# Neural-network predictions for real and hypothetical materials (not simulated directly)

HfZr2N4 in R-3m by ML-hybrid DFT (HSE06) → predicted band gap 1.69 eV
NbTaMgO6 in P21212, antisite O on the Mg sublattice by ML-hybrid DFT (HSE06) (remark: further charges may be stable) → transition level above valence band (+1/0) 1.83 eV
Zn32.7Zr11.5O55.8 glass by ML-r2SCAN+rVV10 (remark: a learned potential made the glass) → Young's modulus 101 GPa
Pm-3m NiAl (110) contact to Cmc21 Y3GaO6 (110) by ML-r2SCAN+rVV10 with HSE06 band edges (remark: this method failed a lab check) → electron barrier 1.80 eV
NpRb2Te3 in Pnma by ML-hybrid DFT (HSE06) → predicted band gap 1.21 eV
Al2Ti4BaN8 in Fmmm by ML-DFT (r2SCAN) → hole mass 0.84 m_e
La11.9Al10.4Si9.6Zr5.2O63 glass by ML-DFT (r2SCAN) (remark: a learned potential made the glass) → static dielectric constant 14.1
junction between InAs and AlSb0.875As0.125 grown on In0.125Al0.875Sb(001) by ML-HSE06 with spin–orbit coupling (remark: this method failed a lab check) → hole barrier from the first layer into the second -0.08 eV
Ti39Ni3Ir28Pd7Pt2 in P4/mmm by ML-DFT (r2SCAN) → shear modulus 76 GPa
W2PbSrO8 in I-4, substitutional Na impurity at the Sr site by an ML model of the study of a defect (r2SCAN, against HSE06's band edges) (remark: further charges may be stable) → defect's formation energy in mid-gap, under the growth that favours it -0.14 eV
Cr2Ag2SbS6 in P-1, calculated at 300 K by ML-r2SCAN+rVV10 → isotopically pure lattice thermal conductivity 3.02 W/(m K)
Be7Ti3Si2 in C2/m by ML-DFT (r2SCAN) → bulk modulus 143 GPa
Fe3Pt2 in C2, neutral Fe vacancy, Fe-rich by ML-DFT (r2SCAN) → formation energy 1.23 eV
CoHf3B3 in Cmcm, (114) facet by ML-DFT (r2SCAN) → work function 4.01 eV
VZnAgO4 in I-4 by ML-DFT (r2SCAN) → hole mass 4.8 m_e
Bi6V2Pu5La3O24 in P21/c by ML-DFT (r2SCAN) → hole mass 16.6 m_e
interface between Be and 3C-SiC (110) by ML-r2SCAN with HSE06 band edges (remark: this method failed a lab check) → electron barrier 0.38 eV
TiAlB glass (atomic ratio Ti:Al:B = 14:11:75) by ML-DFT (r2SCAN) (remark: a learned potential made the glass) → density 4.32 g/cm³
Hf5ScN5 in Immm by ML-DFT (r2SCAN) → plasma frequency 5.24 eV
HgCd9Zn2S12 in R3, calculated at 300 K by ML-r2SCAN+rVV10 → isotopically pure lattice thermal conductivity 2.25 W/(m K)
junction between LaInO3 and BaTi0.75Sn0.25O3 grown on LaScO3(001) by an ML model of a dielectric-dependent hybrid with spin–orbit coupling (remark: this method failed a lab check) → hole barrier from the first layer into the second 0.12 eV
Pb (111)/LiF (001) interface by ML-r2SCAN+rVV10 (remark: this method failed a lab check) → work of separation 0.25 J/m²
junction between Ge0.1875Si0.8125 and GaAs grown on Si0.375Ge0.625(001) by ML-HSE06 with spin–orbit coupling (remark: this method failed a lab check) → hole barrier from the first layer into the second -0.10 eV
RhPtSrSi2 in I-4m2 by ML-DFT (r2SCAN) → plasma frequency 4.31 eV